Machine-learning estimates, not calculations

Compound  Space group  Case  Method  Result
crystalline InGaZnO4, with Ga and Zn ordered in rows  -  Y replacing an In atom next to Zn substituting for O  surrogate HSE06  complex binding energy with E_F at the valence band's top 0.32 eV
β-Si3N4  P63/m  Al at a site normally held by Si directly beside Sn on the Si sublattice  ML-HSE06  stabilization energy of the pair in Al_Si(-1) + Sn_Si(0) → Al_Si–Sn_Si(-1) -0.09 eV
hafnon, HfSiO4  -  nearest-neighbor pair of an oxygen vacancy and a vacancy on the oxygen site  ML-estimated HSE06  energy gain upon v_O(0) + v_O(0) → v_O–v_O(0) 0.29 eV
α-quartz SiO2  -  interstitial Cr next to interstitial Na  ML-HSE06  binding energy of the complex formed via Cr_i(0) + Na_i(-1) → Cr_i–Na_i(-1) 1.14 eV
monoclinic HfO2  -  W on Hf's site next to interstitial Cu  ML-predicted HSE06  complex binding energy, W_Hf(+2) + Cu_i(+2) → W_Hf–Cu_i(+4) -0.71 eV
2H-MoS2  P63/mmc  Mg on Mo's site next to interstitial vanadium (V, which isn't a vacancy)  ML-predicted HSE06 hybrid DFT  binding energy of the complex (energy cost of separating the pair) for Mg_{Mo}^-2 + vanadium_{i}^+1 → (Mg_{Mo}-vanadium_{i})^-1 2.63 eV
4H-SiC  -  B on C's site next to Mg on Si's site  surrogate HSE06  fixed-charge binding energy (q = 0) 1.4 eV
B1 MgO  -  Sb on Mg's site next to Sc on Mg's site  ML-HSE06  binding energy at E_F = the conduction band's bottom 0.85 eV